Output of a DFT surrogate (not first-principles results)

- Y2TiCo2 in Immm: ML-DFT (r2SCAN) volume dependence of the magnetic moment, ∂ln m/∂ln V 6.20
- Li8OBr3Cl3 in R-3m: ML-DFT (r2SCAN) electron eff. mass (ab plane) 0.48 m_0
- (10-17)-oriented La2Pd3Ge surface in R-3m: ML-DFT (r2SCAN) direction-averaged surface stress (tensile positive) 1.96 N/m
- Ba2PdZrO6 in C2/m: ML-DFT (r2SCAN) volume 14.1 Å^3/atom